Ag2ZnSrF6 (P21/c)
functional: ML-r2SCAN+U
electron band mass: 0.50 m₀

Ag3RuCl6 (P-31c)
functional: ML-r2SCAN+rVV10
electron band mass: 10.4 m₀

Zn2HfO4 (Imma)
functional: ML-r2SCAN
electron band mass: 0.36 m₀

stillwellite-type barium borophosphate
functional: ML-r2SCAN
electron band mass: 0.51 m₀

Sm<sub>3</sub>Mg<sub>3</sub>Si<sub>4</sub>P<sub>2</sub>S<sub>18</sub> (P2<sub>1</sub>/c)
functional: ML-r2SCAN
electron band mass: 4.7 m₀

cesium indium telluride CsInTe<sub>2</sub> (I4/mcm)
functional: ML-r2SCAN+rVV10
electron band mass: 0.34 m₀

K<sub>3</sub>TaF<sub>8</sub> (potassium octafluorotantalate) (P6<sub>3</sub>mc)
functional: ML-r2SCAN+rVV10
electron band mass: 33 m₀

magnesium tin rhenium oxide Mg<sub>2</sub>SnReO<sub>6</sub> (P2<sub>1</sub>/m)
functional: ML-r2SCAN+U
electron band mass: 1.07 m₀

Al<sub>2</sub>TeSe<sub>2</sub> (I4<sub>1</sub>md), carriers: electrons
functional: ML-HSE06 with spin-orbit coupling where it matters, over all directions
electron band mass: 0.44 m₀

thallium magnesium osmium oxide TlMg<sub>2</sub>OsO<sub>6</sub> (R3)
functional: ML-r2SCAN+U
electron band mass: 0.99 m₀

calcium gallium oxide CaGa<sub>4</sub>O<sub>7</sub> (C2/c)
functional: ML-r2SCAN+rVV10
electron band mass: 0.37 m₀

Na2SrZrO4 (Pc), carriers: electrons
functional: ML-HSE06 with spin-orbit coupling where it matters
electron band mass: 0.51 m₀